ML-DFT (r2SCAN) predicts that Al6 Au1 La2 Pt1 (space group P4mm) (remark: probably metallic, and in good metals electrons carry most of the heat) has a minimum lattice thermal conductivity κ_min of 0.771 W/(m K).
ML-DFT (r2SCAN) gives Ag1 Li1 Ti2 (space group Cmcm) (remark: probably metallic, and in good metals electrons carry most of the heat) a minimum lattice thermal conductivity κ_min of 0.87 W/(m K).
ML-DFT (r2SCAN) gives Ba6 Co1 Cu1 Sr2 (space group Fm-3m) (remark: probably metallic, and in good metals electrons carry most of the heat) a minimum lattice thermal conductivity κ_min of 0.228 W/(m K).
ML-DFT (r2SCAN) predicts that ordered Sn3Te0.25Se0.75S4Pb (space group P4/nmm) has a minimum lattice thermal conductivity κ_min of 0.495 W/(m K).
ML-DFT (r2SCAN) gives Ni1 O9 Pt2 Sr3 (space group Pm-3) (remark: probably metallic, and in good metals electrons carry most of the heat) a minimum lattice thermal conductivity κ_min of 1.13 W/(m K).
ML-DFT (r2SCAN) predicts that Ir2Mg3 (space group R-3m) (remark: probably metallic, and in good metals electrons carry most of the heat) has a minimum lattice thermal conductivity κ_min of 0.773 W/(m K).
ML-DFT (r2SCAN) gives GaMo8 (space group Pmmn) (remark: probably metallic, and in good metals electrons carry most of the heat) a minimum lattice thermal conductivity κ_min of 1.19 W/(m K).
ML-r²SCAN+rVV10 predicts that Ag3 Se2 Ta1 Te2 (space group Cmm2) has a minimum lattice thermal conductivity κ_min of 0.287 W/(m K).
ML-DFT (r2SCAN) predicts that H13 K3 Mg4 Mn1 Os2 (space group P4/mbm) has a minimum lattice thermal conductivity κ_min of 1.10 W/(m K).
ML-DFT (r2SCAN) gives Ag3 Ca4 Ge1 (space group R-3m) (remark: probably metallic, and in good metals electrons carry most of the heat) a minimum lattice thermal conductivity κ_min of 0.559 W/(m K).
ML-DFT (r2SCAN) predicts that Cs1 S1 Sc2 (space group Pnma) (remark: probably metallic, and in good metals electrons carry most of the heat) has a minimum lattice thermal conductivity κ_min of 0.456 W/(m K).
ML-DFT (r2SCAN) predicts that As4 Ca1 O14 Y2 (space group P-1) has a minimum lattice thermal conductivity κ_min of 1.06 W/(m K).
ML-DFT (r2SCAN) predicts that Cu7 La6 Sr3 Zn20 (space group P4/mmm) (remark: probably metallic, and in good metals electrons carry most of the heat) has a minimum lattice thermal conductivity κ_min of 0.623 W/(m K).
ML-DFT (r2SCAN) predicts that Hf2 Mg3 (space group P4/mmm) (remark: probably metallic, and in good metals electrons carry most of the heat) has a minimum lattice thermal conductivity κ_min of 0.632 W/(m K).
ML-DFT (r2SCAN) gives Hf5 P9 (space group P4/n) (remark: probably metallic, and in good metals electrons carry most of the heat) a minimum lattice thermal conductivity κ_min of 0.96 W/(m K).
ML-DFT (r2SCAN) predicts that B2 La1 Ni5 (space group P21) (remark: probably metallic, and in good metals electrons carry most of the heat) has a minimum lattice thermal conductivity κ_min of 1.22 W/(m K).
ML-DFT (r2SCAN) predicts that Ga2 Ti3 Zn1 (space group P4/mmm) (remark: probably metallic, and in good metals electrons carry most of the heat) has a minimum lattice thermal conductivity κ_min of 1.16 W/(m K).
ML-DFT (r2SCAN) predicts that Ba1 K2 Mo2 O8 (space group R-3m) has a minimum lattice thermal conductivity κ_min of 0.701 W/(m K).
ML-DFT (r2SCAN) predicts that Ba2 Mg9 Y1 (space group R-3m) (remark: probably metallic, and in good metals electrons carry most of the heat) has a minimum lattice thermal conductivity κ_min of 0.501 W/(m K).
ML-DFT (r2SCAN) gives ZrCu3Zn4 (space group P4/mmm) (remark: probably metallic, and in good metals electrons carry most of the heat) a minimum lattice thermal conductivity κ_min of 0.87 W/(m K).
ML-r²SCAN+rVV10 predicts that As2 Ge3 Sb1 Sr6 (space group C2/m) (remark: probably metallic, and in good metals electrons carry most of the heat) has a minimum lattice thermal conductivity κ_min of 0.484 W/(m K).
ML-DFT (r2SCAN) gives Cu2 In1 Ir1 Mg4 (space group R-3m) (remark: probably metallic, and in good metals electrons carry most of the heat) a minimum lattice thermal conductivity κ_min of 0.746 W/(m K).
ML-r²SCAN+rVV10 gives Cr1 P1 Se2 Te2 (space group C2/m) a minimum lattice thermal conductivity κ_min of 0.394 W/(m K).
ML-DFT (r2SCAN) predicts that Ga7 La2 Ni3 Pt6 (space group C2/m) (remark: probably metallic, and in good metals electrons carry most of the heat) has a minimum lattice thermal conductivity κ_min of 0.688 W/(m K).